Learned estimates of DFT results for real and hypothetical materials

| Formula | Method | Remark | Electron barrier from the first layer into the second [eV] |
|---|---|---|---|
| LaGa0.25Y0.75O3–BaSnO3 heterointerface, (001) orientation, at the in-plane lattice constant of NdScO3 | an ML model of a dielectric-dependent hybrid + SOC | this method failed a lab check | -3.64 |
| NaSbO3/LaInO3 on LaGaO3(001) | an ML model of a dielectric-dependent hybrid + SOC | this method failed a lab check | 2.64 |
| LaGa0.5Y0.5O3–LaAl0.25Sc0.75O3 heterointerface, (001) orientation, at the in-plane lattice constant of K0.5Na0.5TaO3 | an ML model of a dielectric-dependent hybrid + SOC | this method failed a lab check | -0.49 |
| Na0.5Ag0.5NbO3–LaAl0.25Ga0.75O3 heterointerface, (001) orientation, at the in-plane lattice constant of AgSbO3 | an ML model of a dielectric-dependent hybrid + SOC | this method failed a lab check | 2.55 |
| KNb0.25Sb0.75O3/KTa0.75Nb0.25O3 on SrTiO3(001) | an ML model of a dielectric-dependent hybrid + SOC | this method failed a lab check | 0.35 |
| PbSnO3–CaSnO3 heterointerface, (001) orientation, at the in-plane lattice constant of PbHfO3 | an ML model of a dielectric-dependent hybrid + SOC | this method failed a lab check | 0.12 |
| KTa0.5Nb0.5O3–KNbO3 heterointerface, (001) orientation, at the in-plane lattice constant of SrSnO3 | an ML model of a dielectric-dependent hybrid + SOC | this method failed a lab check | -0.28 |
| β-AlGaO3–β-Al1.5In0.25Ga0.25O3 heterointerface, (001) orientation, at the in-plane lattice constant of β-Al0.25In0.25Ga1.5O3 | an ML model of a dielectric-dependent hybrid + SOC | this method failed a lab check | 0.01 |
| KSbO3–KTa0.5Sb0.5O3 heterointerface, (001) orientation, at the in-plane lattice constant of Ba0.5Pb0.5ZrO3 | an ML model of a dielectric-dependent hybrid + SOC | this method failed a lab check | 2.85 |
| LaIn0.5Y0.5O3–PbTi0.25Ge0.75O3 heterointerface, (001) orientation, at the in-plane lattice constant of GdScO3 | an ML model of a dielectric-dependent hybrid + SOC | this method failed a lab check | -2.83 |
| β-Al0.25Ga1.75O3/β-Al0.5In0.5GaO3 on β-Ga2O3(010) | an ML model of a dielectric-dependent hybrid + SOC | this method failed a lab check | -0.36 |
| LaAl0.25In0.75O3/KNbO3 on La0.5Y0.5Al0.25Lu0.75O3(001) | an ML model of a dielectric-dependent hybrid + SOC | this method failed a lab check | -2.50 |